# Output of a DFT surrogate for materials that may not exist (not simulated directly)

crystal & symmetry & system & functional & remark & result \\
\hline
KNb3O8 & Cmcm & Sc on Nb's site, in the growth that favours it most & ML-r2SCAN with HSE06 band edges & further charges may be stable & formation energy with Fermi level in mid gap 1.79 eV \\
rhombohedral Mg2CdWO6 & R3, rhombohedral & O(W), in the growth regime where the defect forms most readily & ML-r2SCAN with HSE06 band edges & further charges may be stable & formation energy with Fermi level in mid gap 7.25 eV \\
Ca2ZnO3 & Cmc21 & Li on Ca's site, in the growth that favours it most & ML-r2SCAN with HSE06 band edges & further charges may be stable & formation energy with Fermi level in mid gap 0.18 eV \\
dicalcium plumbide & Pnma, No. 62 & N dopant on a Pb site, at the defect's most favorable μ limit & ML-r2SCAN with HSE06 band edges & further charges may be stable & formation energy with Fermi level in mid gap 1.63 eV \\
Na2MgCdP2 & P3m1 & interstitial Be & an ML model of the study of a defect (r2SCAN, against HSE06's band edges) & further charges may be stable & defect's formation energy in mid-gap, under the growth that favours it 1.95 eV \\
BeHg7Se8 & F-43m & In on Be's site, in the growth that favours it most & ML-r2SCAN with HSE06 band edges & further charges may be stable & formation energy with Fermi level in mid gap -0.56 eV \\
Li6Zn6V5SbO24 & P1 & Zn on V's site, in the growth that favours it most & ML-r2SCAN with HSE06 band edges & further charges may be stable & formation energy with Fermi level in mid gap 4.33 eV \\
ordered Ge$_{0.3125}$Si$_{0.6875}$ & No. 8 & antimony substituting for germanium (SbGe), in the growth that favours it most & ML-r2SCAN with HSE06 band edges & further charges may be stable & formation energy with Fermi level in mid gap 0.73 eV \\